Machine-learning estimates, not calculations

estimated r²SCAN+rVV10 gives FeSi-type RhSi(001) with a Pb(111) overlayer (remark: this method has passed no lab check, and failed one on pairs that react) a work of separation of 1.4 J/m².
estimated r²SCAN+rVV10 predicts that Im-3m Ta(110) covered by I4/mmm TiH2(112) has a work of separation of 3.2 J/m².
estimated r²SCAN+rVV10 gives Imm2 Cu2GeTe3(010) covered by Pm-3m ThRh3(100) a work of separation of 2.8 J/m².
estimated r²SCAN+rVV10 gives Fm-3m YP(100) covered by Cmcm Fe3Al2Si4(010) a work of separation of 1.4 J/m².
estimated r²SCAN+rVV10 predicts that Fm-3m LaH2(111) covered by Pm-3m CoAl(110) has a work of separation of 2.1 J/m².
estimated r²SCAN+rVV10 predicts that P213 FeSi(100) covered by P63/mmc Zn(0001) (remark: this method failed a lab check: work of separation) has a work of separation of 2.6 J/m².
estimated r²SCAN+rVV10 predicts that Ru-ended caesium chloride-type RuSi(111) with a Mg(0001) overlayer (remark: this method has passed no lab check, and failed one on pairs that react) has a work of separation of 2.7 J/m².
estimated r²SCAN+rVV10 gives Pm-3m LaMg(110) covered by Im-3m Li(110) a work of separation of 1.2 J/m².
estimated r²SCAN+rVV10 predicts that F-43m BeS(111)B covered by R-3m KTbS2(0001) has a work of separation of 0.4 J/m².
estimated r²SCAN+rVV10 predicts that Fm-3m SrCl2(110) covered by R-3m SrCeN2(10-14) has a work of separation of 0.7 J/m².
estimated r²SCAN+rVV10 gives Fd-3m NdPt2(100) covered by P63/mmc Sr(0001) a work of separation of 2.2 J/m².
estimated r²SCAN+rVV10 predicts that Pm-3m ThRh3(110) covered by I4/m Nb5Se4(110) has a work of separation of 2.6 J/m².